glassy Si0.46La0.29Zr0.25O1.372N0.322 | ML-r2SCAN+rVV10 (remark: a learned potential made the glass) | formation energy per atom (E_form) -3.0 eV per atom
amorphous Al0.9Ga0.1O1.5/AlGaAs2 interface | ML-r2SCAN with hybrid band edges (remark: a learned potential made the glass; this method failed a lab check) | conduction band offset (CBO, Al0.9Ga0.1O1.5 relative to AlGaAs2) 1.0 eV